Estimates for ideal, clean interfaces

Calculations on a film of Fd-3m ScNi2(100) on I4/mmm Na4OI2(001) with ML-predicted r2SCAN+rVV10 (remark: this method failed a lab check: work of separation) yield a work of separation of 0.63 J/m².
Calculations on a film of P4_2/nmc Nb4O5(201) on I4_1/amd ScPO4(100) with ML-predicted r2SCAN+rVV10 (remark: this method failed a lab check: work of separation) yield a work of separation of 1.52 J/m².
With ML-predicted r2SCAN+rVV10, we obtain for a film of F-43m NiMnSb(111) on Im-3m W(110) a work of separation of 3.97 J/m².
With ML-predicted r2SCAN+rVV10, we obtain for a film of I4/mcm Zr2Si(101) on Pnma IrSi(101) a work of separation of 3.67 J/m².
Calculations on a film of Pnma Ir2Si(010) on P6_3mc MgTe(11-20) with ML-predicted r2SCAN+rVV10 (remark: this method failed a lab check: work of separation) yield a work of separation of 1.38 J/m².
Calculations on R-3m PdCoO2(01-15) on R3m InSe(0001) with ML-predicted r2SCAN+rVV10 (remark: this method failed a lab check: work of separation) yield a work of separation of 1.11 J/m².
With ML-predicted r2SCAN+rVV10, we obtain for a film of P-62m Pt2Ge(10-10) on Fm-3m ZrN(100) a work of separation of 2.64 J/m².
With ML-predicted r2SCAN+rVV10, we obtain for a film of P6_222 TaGe2(0001) on I4/mcm Nb5Si3(110) a work of separation of 3.77 J/m².